Estimated by a model fitted to DFT

formula, functional, remark, work of separation [J/m²]
Pnma FeB(210) on Pnma Sb2Se3(100), estimated r2SCAN+rVV10, this method failed a lab check: work of separation, 1.12
Ca (001) bonded to C49-type TiSi2 (010), estimated r2SCAN+rVV10, "this method has passed no lab check, and failed one on pairs that react", 2.08
P4mm PbTiO3(210) on F-43m ZnTe(110), estimated r2SCAN+rVV10, -, 0.7
Fdd2 Ag2O3(010) on P42/nmc HfO2(001), estimated r2SCAN+rVV10, -, 1.71
I4/mcm CsN3(101) on R-3m AgInO2(01-12), estimated r2SCAN+rVV10, -, 0.63
hexagonal Zr (10-11) on top of orthorhombic Ag3Sn (100), estimated r2SCAN+rVV10, -, 2.73
monoclinic CoGe (100) on top of rhombohedral MgAl2Se4 (0001), estimated r2SCAN+rVV10, this method failed a lab check: work of separation, 0.3
tetragonal Ta2Ni (110) on top of trigonal Ni2In3 (0001), estimated r2SCAN+rVV10, -, 3.47
Fddd InOF(100) on I-42d MgGeP2(110), estimated r2SCAN+rVV10, -, 2.18
R-3m CsICl2(01-12) on P-1 Nb2Se9(010), estimated r2SCAN+rVV10, -, 0.32
cubic HfB12 (110) on top of rhombohedral IrF3 (01-12), estimated r2SCAN+rVV10, this method failed a lab check: work of separation, 2.61
orthorhombic LaOS (110) on top of hexagonal LiO (10-10), estimated r2SCAN+rVV10, -, 1
orthorhombic Sb2S3 (100) on top of tetragonal Si3Ge (110) [diamond structure (100)], estimated r2SCAN+rVV10, -, 1.04
Ce (001) bonded to ZrSi2 (001), estimated r2SCAN+rVV10, "this method has passed no lab check, and failed one on pairs that react", 2.68
orthorhombic ScGe (010) on top of hexagonal CaP (10-10), estimated r2SCAN+rVV10, this method failed a lab check: work of separation, 1.34
cubic CoAl (100) on top of orthorhombic FeP2 (101), estimated r2SCAN+rVV10, this method failed a lab check: work of separation, 5.12